Approximate values from a learned model for materials that may not exist (not simulated directly)

[ML-HSE06 + SOC] Al₀.₅Ga₀.₅As₀.₁₂₅P₀.₈₇₅/Ga₀.₆₈₇₅In₀.₃₁₂₅P interface grown on GaAs(001) (remark: this method failed a lab check): band offset VBM(first layer) − VBM(second layer) = -0.13 eV
[ML-r2SCAN+U] Ca₂NiMoO₆ in #225, neutral nickel vacancy defect (Vac_Ni), in the nickel-rich limit: E_form = 4.40 eV
[ML-r2SCAN+rVV10] Cu₃Au(111)–monolayer ZrSe₂ interface: unrelaxed work of adhesion = 0.89 J m⁻²
[ML-DFT-PBEsol] Co₂SnGe in #187: electrical resistivity at 300 K = 12.7 μΩ cm
[ML-r2SCAN with HSE06 band edges] stannite Cu₂BeSnS₄, gallium replacing beryllium (Ga_Be), Δμ at the growth limit of lowest defect ΔHf (remark: further charges may be stable): defect formation energy at mid-gap = 0.34 eV
[ML-r2SCAN+rVV10 with HSE06 band edges] Pr₂O₂Te(101) with a LaRh₂(110) overlayer (remark: this method failed a lab check; 4f levels left out): electron injection barrier = 0.75 eV
[ML-r2SCAN with hybrid band edges] amorphous TbTaO4 on GaN (remark: a learned potential made the glass; this method failed a lab check; 4f levels left out): ΔEc (insulator relative to the semiconductor) = 1.60 eV
[ML-DFT-HSE06] YBiO3 in R-3: heat of formation = -2.35 eV atom⁻¹
[ML-r2SCAN+rVV10 with HSE06 band edges] ZnO(0001)B with a FeSn(0001) overlayer, coincidence cell 2 (remark: this method failed a lab check): electron injection barrier = 0.15 eV
[ML-r2SCAN+rVV10] RhTe₂–monolayer ZrSe₂ interface: unrelaxed work of adhesion = 0.30 J m⁻²
[ML-r2SCANh] Fe₄Sb₃PS₁₆ in #160: electronic part of the relative permittivity (εel) = 8.4
[ML-DFT-HSE06] Bi₂OSe₂ in #12: electronic part of the relative permittivity (εel) = 9.7
[ML-DFT-r2SCAN] TbAu₂As₂ in #164 (remark: 4f levels left out): estimated band-gap energy = 0.00 eV
[ML-DFT-r2SCAN] CoNiBi₄ in #123: direction-averaged coefficient of linear thermal expansion (CLTE) at 300 K = 14.5 ppm/K
[ML-DFT-HSE06] RbLi7Si2O8 in C2/m: heat of formation = -2.41 eV atom⁻¹
[ML-DFT-r2SCAN] (110) Fe₈Ni surface in #139: surface energy per unit area = 2.46 J m⁻²
[ML-DFT-HSE06] MgFe₃Cu₂Ni₃Au₈ in #146: estimated band-gap energy = 0.00 eV
[ML-HSE06 + SOC] InP/In₀.₅₆₂₅Al₀.₁₂₅Ga₀.₃₁₂₅Sb interface grown on InP(110) (remark: this method failed a lab check): band offset VBM(first layer) − VBM(second layer) = -1.46 eV
[ML-DFT-HSE06] Y₄ZnC₂S in #187: estimated band-gap energy = 0.00 eV
[ML-DFT-r2SCAN] amorphous 91.9GeO₂–3.8La₂O₃–4.3Y₂O₃ (mol%) (remark: a learned potential made the glass): estimated band gap including tail states = 3.63 eV
[ML-DFT-r2SCAN] Rb2NaMnF6 in I4/mmm, at 300 K: phonon thermal conductivity of the isotopically pure crystal = 1.67 W m⁻¹ K⁻¹
[an ML model of a dielectric-dependent hybrid + SOC] LaLuO₃/PbSnO₃ interface grown on LaAl₀.₅Lu₀.₅O₃(001) (remark: this method failed a lab check): band offset VBM(first layer) − VBM(second layer) = -0.06 eV
[ML-DFT-r2SCAN] TaC/AlGaN₂(10-10): interface energy per unit area = 1.51 J m⁻²
[ML-DFT-r2SCAN] Hf3BiTe3Os3Pd in Pm, (10-1) surface: surface energy per unit area = 0.70 J m⁻²